Values estimated by a neural network for real and hypothetical materials

At the ML-DFT (r2SCAN) level, ZnAu2Fe (I4/mmm) shows an imaginary part of the interband dielectric function at 0.75 eV of 42.

According to ML-r2SCAN+rVV10, Bi4In3Ni4 (Immm) has an imaginary part of the interband dielectric function at 0.75 eV of 58.

According to ML-DFT (r2SCAN), Mg12ZrAg2Hg2Au7 (Imm2) has an imaginary part of the interband dielectric function at 0.75 eV of 86.

According to ML-DFT (r2SCAN), GaRhLa2P2O2 (P-4m2) has an imaginary part of the interband dielectric function at 0.75 eV of 6.